Machine-learning estimates, not calculations

{"formula": "RuB2(110)/Be(0001) interface", "xc": "ML-predicted r2SCAN+rVV10", "remark": "this method has passed no lab check, and failed one on pairs that react", "reversible work per unit area to separate the interface into two free surfaces [J m⁻²]": 3.89}
{"formula": "P4/nmm LaOBr(001)/R-3 Ba2BiSbO6(11-20)", "xc": "ML-predicted r2SCAN+rVV10", "work per unit area to separate the interface into two free surfaces [J m⁻²]": 0.29}
{"formula": "P6/mmm ThIr5(0001)/P42/mnm RuO2(101)", "xc": "ML-predicted r2SCAN+rVV10", "work per unit area to separate the interface into two free surfaces [J m⁻²]": 3.46}
{"formula": "P63mc InN(10-10) on Pnnm FeAs2(010)", "xc": "ML-predicted r2SCAN+rVV10", "work per unit area to separate the interface into two free surfaces [J m⁻²]": 1.3}
{"formula": "Fm-3m ThN(100) on Pm-3m SrTiO3(100)", "xc": "ML-predicted r2SCAN+rVV10", "remark": "this method failed a lab check: work of separation", "work per unit area to separate the interface into two free surfaces [J m⁻²]": 2.19}
{"formula": "Fm-3m NdSe(100)/P63/mmc AuSn(10-11)", "xc": "ML-predicted r2SCAN+rVV10", "work per unit area to separate the interface into two free surfaces [J m⁻²]": 1.5}
{"formula": "TaN-terminated ε-TaN-structured TaN(0001)/Cr(110) interface", "xc": "ML-predicted r2SCAN+rVV10", "remark": "this method has passed no lab check, and failed one on pairs that react", "reversible work per unit area to separate the interface into two free surfaces [J m⁻²]": 3.61}
{"formula": "P6/mmm FeSn(10-10)/Fm-3m NdTe(100)", "xc": "ML-predicted r2SCAN+rVV10", "work per unit area to separate the interface into two free surfaces [J m⁻²]": 1.54}
{"formula": "P42/mnm SnO2(100)/Pnma SrHfO3(001)", "xc": "ML-predicted r2SCAN+rVV10", "work per unit area to separate the interface into two free surfaces [J m⁻²]": 2.73}
{"formula": "Fm-3m Pd(110)/I4/mmm Y2BiO2(001)", "xc": "ML-predicted r2SCAN+rVV10", "work per unit area to separate the interface into two free surfaces [J m⁻²]": 3.7}
{"formula": "I4/mmm HfH2(101) on I41md TaP(101)", "xc": "ML-predicted r2SCAN+rVV10", "work per unit area to separate the interface into two free surfaces [J m⁻²]": 2.98}
{"formula": "P-3m1 HfTe2(0001)/I41/amd TiO2(101)", "xc": "ML-predicted r2SCAN+rVV10", "remark": "this method failed a lab check: work of separation", "work per unit area to separate the interface into two free surfaces [J m⁻²]": 0.3}
{"formula": "PtSi(011)/Be(0001) interface", "xc": "ML-predicted r2SCAN+rVV10", "remark": "this method has passed no lab check, and failed one on pairs that react", "reversible work per unit area to separate the interface into two free surfaces [J m⁻²]": 2.13}
{"formula": "Pmmn Ag3Sn(001)/Pmn21 Cu2MgSiS4(110)", "xc": "ML-predicted r2SCAN+rVV10", "remark": "this method failed a lab check: work of separation", "work per unit area to separate the interface into two free surfaces [J m⁻²]": 0.53}
{"formula": "P63/mmc BaAgP(10-10)/P63/mmc BN(0001)", "xc": "ML-predicted r2SCAN+rVV10", "work per unit area to separate the interface into two free surfaces [J m⁻²]": 0.29}
{"formula": "Fm-3m Cu(100)/Pnma LaAsTe(001)", "xc": "ML-predicted r2SCAN+rVV10", "remark": "this method failed a lab check: work of separation", "work per unit area to separate the interface into two free surfaces [J m⁻²]": 1.49}